According to an ML model of a dielectric-dependent hybrid with spin–orbit coupling, LaSc0.25Ga0.75O3/LaScO3, (001) orientation, at the in-plane lattice constant of SrTiO3 (remark: this method failed a lab check) has a CBM of LaScO3 relative to LaGa0.75Sc0.25O3 of -0.21 eV.
At the ML model of a dielectric-dependent hybrid with spin–orbit coupling level, β-Al0.25In0.25Ga1.5O3/β-Al1.5Ga0.5O3 on β-Ga2O3(001) (remark: this method failed a lab check) shows a CBM of β-Al1.5Ga0.5O3 relative to β-Al0.25In0.25Ga1.5O3 of 1.25 eV.
At the ML model of a dielectric-dependent hybrid with spin–orbit coupling level, β-Al0.25In0.5Ga1.25O3/β-In0.25Al0.75GaO3, (001) orientation, at the in-plane lattice constant of β-Al0.5In0.5GaO3 (remark: this method failed a lab check) shows a CBM of β-Al0.75In0.25GaO3 relative to β-Al0.25In0.5Ga1.25O3 of 0.52 eV.
At the ML model of a dielectric-dependent hybrid with spin–orbit coupling level, β-AlGaO3/β-In0.5Al0.5GaO3, (−201) orientation, at the in-plane lattice constant of β-Ga2O3 (remark: this method failed a lab check) shows a CBM of β-Al0.5In0.5GaO3 relative to β-AlGaO3 of -0.74 eV.
According to an ML model of a dielectric-dependent hybrid with spin–orbit coupling, β-AlGa0.75In0.25O3/β-Ga0.5Al1.5O3, (010) orientation, at the in-plane lattice constant of β-Ga2O3 (remark: this method failed a lab check) has a CBM of β-Al1.5Ga0.5O3 relative to β-AlIn0.25Ga0.75O3 of 0.85 eV.
According to an ML model of a dielectric-dependent hybrid with spin–orbit coupling, β-Ga2O3/β-AlGaO3 on β-Rh2O3(−201) (remark: this method failed a lab check) has a CBM of β-AlGaO3 relative to β-Ga2O3 of 0.86 eV.
At the ML model of a dielectric-dependent hybrid with spin–orbit coupling level, BaSnO3/Bi0.5La0.5InO3, (001) orientation, at the in-plane lattice constant of PbSnO3 (remark: this method failed a lab check) shows a CBM of La0.5Bi0.5InO3 relative to BaSnO3 of 1.99 eV.
According to an ML model of a dielectric-dependent hybrid with spin–orbit coupling, CaHfO3/Ba0.5Sr0.5Hf0.5Ge0.5O3, (001) orientation, at the in-plane lattice constant of NdScO3 (remark: this method failed a lab check) has a CBM of Ba0.5Sr0.5Hf0.5Ge0.5O3 relative to CaHfO3 of -0.01 eV.
According to an ML model of a dielectric-dependent hybrid with spin–orbit coupling, Sr0.5Pb0.5Zr0.25Hf0.75O3/KTaO3, (001) orientation, at the in-plane lattice constant of SrZrO3 (remark: this method failed a lab check) has a CBM of KTaO3 relative to Sr0.5Pb0.5Zr0.25Hf0.75O3 of -1.43 eV.
At the ML model of a dielectric-dependent hybrid with spin–orbit coupling level, β-In0.5Al0.5GaO3/β-AlGa0.5In0.5O3, (010) orientation, at the in-plane lattice constant of β-Ga2O3 (remark: this method failed a lab check) shows a CBM of β-AlIn0.5Ga0.5O3 relative to β-Al0.5In0.5GaO3 of 0.15 eV.
According to an ML model of a dielectric-dependent hybrid with spin–orbit coupling, BaTiO3/Bi0.5La0.5LuO3, (001) orientation, at the in-plane lattice constant of PbGeO3 (remark: this method failed a lab check) has a CBM of La0.5Bi0.5LuO3 relative to BaTiO3 of 1.56 eV.
At the ML model of a dielectric-dependent hybrid with spin–orbit coupling level, K0.5Ag0.5Nb0.75Sb0.25O3/LaSc0.25Ga0.75O3, (001) orientation, at the in-plane lattice constant of SrHf0.5Ti0.5O3 (remark: this method failed a lab check) shows a CBM of LaGa0.75Sc0.25O3 relative to K0.5Ag0.5Nb0.75Sb0.25O3 of 3.28 eV.
According to an ML model of a dielectric-dependent hybrid with spin–orbit coupling, Pb0.5Ca0.5SnO3/AgNbO3, (001) orientation, at the in-plane lattice constant of LaScO3 (remark: this method failed a lab check) has a CBM of AgNbO3 relative to Ca0.5Pb0.5SnO3 of -0.99 eV.
According to an ML model of a dielectric-dependent hybrid with spin–orbit coupling, Ba0.5Sr0.5Zr0.25Ge0.75O3/NaNbO3, (001) orientation, at the in-plane lattice constant of SrTiO3 (remark: this method failed a lab check) has a CBM of NaNbO3 relative to Ba0.5Sr0.5Zr0.25Ge0.75O3 of -1.08 eV.
At the ML model of a dielectric-dependent hybrid with spin–orbit coupling level, β-Al1.5In0.25Ga0.25O3/β-Ga1.5In0.5O3, (−201) orientation, at the in-plane lattice constant of β-Lu2S3 (remark: this method failed a lab check) shows a CBM of β-In0.5Ga1.5O3 relative to β-Al1.5In0.25Ga0.25O3 of -1.15 eV.
According to an ML model of a dielectric-dependent hybrid with spin–orbit coupling, Ag0.5K0.5NbO3/KTaO3, (001) orientation, at the in-plane lattice constant of LaScO3 (remark: this method failed a lab check) has a CBM of KTaO3 relative to K0.5Ag0.5NbO3 of 0.59 eV.